# Learned estimates of DFT results for materials that may not exist

[ML-r2SCAN] Na3Ta8N12 [C2/m], (100) surface: work function Φ = 2.4 eV
[ML-r2SCAN] (10-1) monoclinic NiRh4Zn surface [No. 12]: work function Φ = 4.7 eV
[ML-r2SCAN] (100) orthorhombic CaPdGe2 surface [No. 63]: work function Φ = 3.9 eV
[ML-r2SCAN] (111) tetragonal TaV4Mo5 surface [No. 123]: work function Φ = 4.3 eV
[ML-r2SCAN] TiCo7 [Fm-3m], (100) surface: work function Φ = 4.3 eV
[ML-r2SCAN] Pd7Ni3 [P4/mmm], (105) surface: work function Φ = 4.9 eV
[ML-r2SCAN] (211) antiperovskite Ti3TlN surface: work function Φ = 3.6 eV
[ML-r2SCAN] (01-18) rhombohedral Pt2TcSn4 surface [No. 166]: work function Φ = 4.5 eV